1. AlBCo in Pmmm: ML-DFT-r2SCAN absorptive part of the interband relative permittivity at 1 eV 16.6
2. CuIrO$_2$ in P2/m: ML-DFT-r2SCAN absorptive part of the interband relative permittivity at 1 eV 10.1
3. GaInMg$_5$ in R$\bar{3}$m: ML-DFT-r2SCAN absorptive part of the interband relative permittivity at 1 eV 35.4
4. Al$_3$Au$_4$PtSr$_2$ in P$\bar{4}$m2: ML-DFT-r2SCAN absorptive part of the interband relative permittivity at 1 eV 35.3